A fitted model's guesses for real and hypothetical materials (not calculations)

## Ba$_{3}$Pd$_{2}$Sn$_{3}$ (Cmcm, no. 63)
ML-DFT-r2SCAN results
ω$_{p}$: 2.56 eV

## (001)-oriented LiTh$_{2}$N$_{3}$ surface (Cmcm, no. 63)
ML-DFT-r2SCAN results
E$_{vac}$ − E$_{VBM}$: 3.75 eV